Estimates from a network trained on simulations for materials that may not exist:

Task: estimate the ML-HSEsol result for Zr(CN2)2 (Pbcn).
Answer: predicted bandgap energy 3.69 eV